Estimates for ideal, clean interfaces

With ML-estimated r2SCAN+rVV10, we obtain for tetragonal NbIr (101) grown on cubic YH2 (111) a work of separation of 2.55 J/m².
Calculations on tetragonal Gd2BiO2 (103) grown on hexagonal Hf5Si3 (10-11) with ML-estimated r2SCAN+rVV10 yield a work of separation of 2.28 J/m².
With ML-estimated r2SCAN+rVV10, we obtain for P43212 SiO2(100) on R-3m Bi2Se3(0001) a work of separation of 0.8 J/m².
Calculations on Ni(111) on WO2(100) (tugarinovite structure) with ML-estimated r2SCAN+rVV10 (remark: this method has passed no lab check, and failed one on pairs that react) yield a work of separation of 2.29 J/m².
With ML-estimated r2SCAN+rVV10, we obtain for Fm-3m Ac(110) on P4/mmm CuAu(110) a work of separation of 2.71 J/m².
Calculations on Tl(0001) on TaN(10−10) (tungsten carbide structure) with ML-estimated r2SCAN+rVV10 (remark: this method has passed no lab check, and failed one on pairs that react) yield a work of separation of 1.03 J/m².
Calculations on P6/mmm HfB2(0001) on C2/m CoGe(001) with ML-estimated r2SCAN+rVV10 yield a work of separation of 4.62 J/m².
Calculations on hexagonal Nb2GaC (0001) grown on tetragonal Zr3Te (101) with ML-estimated r2SCAN+rVV10 yield a work of separation of 3.24 J/m².
With ML-estimated r2SCAN+rVV10, we obtain for orthorhombic TaIrTe4 (001) grown on rhombohedral RbSmSe2 (0001) (remark: this method failed a lab check: work of separation) a work of separation of 0.29 J/m².
With ML-estimated r2SCAN+rVV10, we obtain for Hf (0001) deposited on V2C (110) (ζ-Fe2N structure) (remark: this method has passed no lab check, and failed one on pairs that react) a work of separation of 4.24 J/m².
With ML-estimated r2SCAN+rVV10, we obtain for P63/mmc Co(0001) on P63/mmc Ru(10-10) a work of separation of 4.86 J/m².
With ML-estimated r2SCAN+rVV10, we obtain for cubic C (100) grown on cubic K2SnCl6 (100) a work of separation of 0.36 J/m².
With ML-estimated r2SCAN+rVV10, we obtain for cubic Li (111) grown on rhombohedral Al2O3 (0001) (remark: this method failed a lab check: work of separation) a work of separation of 2.43 J/m².
Calculations on orthorhombic Rh2O3 (100) grown on monoclinic HfS3 (001) with ML-estimated r2SCAN+rVV10 yield a work of separation of 1.11 J/m².
Calculations on cubic NaI (100) grown on tetragonal SrO2 (001) with ML-estimated r2SCAN+rVV10 yield a work of separation of 0.28 J/m².
With ML-estimated r2SCAN+rVV10, we obtain for tetragonal MnAl (201) grown on tetragonal MgGeP2 (001) (remark: this method failed a lab check: work of separation) a work of separation of 2.12 J/m².
Calculations on P63/mmc Zr2InN(0001) on P4/mmm SrNb4O6(001) with ML-estimated r2SCAN+rVV10 yield a work of separation of 2.48 J/m².
With ML-estimated r2SCAN+rVV10, we obtain for R-3m Bi(0001) on I-42m Cu2CdSnS4(001) (remark: this method failed a lab check: work of separation) a work of separation of 0.42 J/m².
With ML-estimated r2SCAN+rVV10, we obtain for cubic Cu (111) grown on hexagonal LaGa2 (0001) a work of separation of 2.94 J/m².
Calculations on monoclinic Co2Al9 (101) grown on trigonal CaMg2Bi2 (0001) with ML-estimated r2SCAN+rVV10 (remark: this method failed a lab check: work of separation) yield a work of separation of 1.44 J/m².
Calculations on Fm-3m CsF(110) on Pbam PbZrO3(100) with ML-estimated r2SCAN+rVV10 yield a work of separation of 0.92 J/m².
Calculations on cubic YMg (100) grown on rhombohedral Ba3As2O8 (01-12) with ML-estimated r2SCAN+rVV10 (remark: this method failed a lab check: work of separation) yield a work of separation of 1.24 J/m².
With ML-estimated r2SCAN+rVV10, we obtain for W (100) (Im-3m) grown on trigonal SnS2 (0001) (remark: this method failed a lab check: work of separation) a work of separation of 3.58 J/m².
With ML-estimated r2SCAN+rVV10, we obtain for Be(0001) on BaF2(110) (fluorite structure) (remark: this method failed a lab check: a work of adhesion's change between two substrates) a work of separation of 0.28 J/m².
With ML-estimated r2SCAN+rVV10, we obtain for C2 Ni5Ge3(100) on Pm-3m TiRe(110) a work of separation of 4.46 J/m².
Calculations on orthorhombic Nb2C (100) grown on tetragonal AlInAs2 (001) [zincblende (100)] with ML-estimated r2SCAN+rVV10 (remark: this method failed a lab check: work of separation) yield a work of separation of 2.59 J/m².
Calculations on Cr (110) deposited on Ti2N (101) (anti-rutile structure) with ML-estimated r2SCAN+rVV10 (remark: this method has passed no lab check, and failed one on pairs that react) yield a work of separation of 3.13 J/m².
With ML-estimated r2SCAN+rVV10, we obtain for cubic ScSe (100) grown on orthorhombic Ru5Si3 (010) a work of separation of 2.59 J/m².
With ML-estimated r2SCAN+rVV10, we obtain for hexagonal Pd2Ge (10-10) grown on cubic Mo (110) a work of separation of 4.11 J/m².
Calculations on cubic Rh (111) grown on cubic NbRh3 (100) with ML-estimated r2SCAN+rVV10 yield a work of separation of 5.48 J/m².
Calculations on cubic PaIr3 (100) grown on cubic Na (110) with ML-estimated r2SCAN+rVV10 yield a work of separation of 1.89 J/m².
Calculations on CoAl (110) deposited on SiC (11−20) (4H structure) with ML-estimated r2SCAN+rVV10 (remark: this method failed its lab check) yield a work of separation of 3.06 J/m².